Machine-learning estimates, not calculations

Compound & Space group & Case & Functional & Migration barrier [eV] \\
\hline
MoS2 & P63/mmc & W migration by the interstitial mechanism, bulk 2H, charge +6 & ML-HSE06 & 1.67 \\
tetragonal ZrO$_2$ & P4$_2$/nmc & vacancy-assisted diffusion of substitutional As on Zr sites, 3- charge state & estimated HSE06 & 2.99 \\
zincblende CdTe & F-43m & migration of the Se interstitial, 1+ charge state & ML-predicted r2SCAN & 0.59 \\
zircon-type HfSiO$_4$ & I4$_1$/amd & migration of the As interstitial, 5+ charge state & surrogate r2SCAN & 1.52 \\
Si2N2O & Cmc21 & Cl migration by the vacancy mechanism, orthorhombic, on N's site, paired with a vacancy of N, charge -1 & ML-estimated r2SCAN & 4.65 \\
anatase TiO$_2$ & I4$_1$/amd & migration of the Ni interstitial, 3+ charge state & surrogate r2SCAN & 0.86 \\
wurtzite ZnO & P6$_3$mc & vacancy-assisted diffusion of substitutional Fe on Zn sites, 3- charge state & ML-predicted r2SCAN & 0.95 \\
3C-SiC & F-43m & migration of the vanadium interstitial, 2+ charge state & ML-r2SCAN & 2.87 \\